Surrogate-model predictions

We ran ML-DFT-HSE06 on N on C's site next to Zn on Si's site in 3C-SiC [F-43m] and found that its E_bind (energy released on pairing) for (N_{C}-Zn_{Si})× from N_{C}• + Zn_{Si}′ is 1.31 eV.